Estimated by a model fitted to DFT

Calculations on P63/mmc Ho(10-10) on Fm-3m Al(111) with ML-r2SCAN+rVV10 yield a work of separation W_sep of 2.52 J m-2.

With ML-r2SCAN+rVV10, we obtain for P-6m2 MoP(10-10) on top of I4/mmm WSi2(001) a work of separation W_sep of 3.22 J m-2.

With ML-r2SCAN+rVV10, we obtain for I4/mmm MoSi2(110) on top of I4/mcm Ta2Si(101) a work of separation W_sep of 3.92 J m-2.

With ML-r2SCAN+rVV10, we obtain for P6/mmm TaB2(10-11) on top of R-3c Ni3C(01-12) a work of separation W_sep of 3.94 J m-2.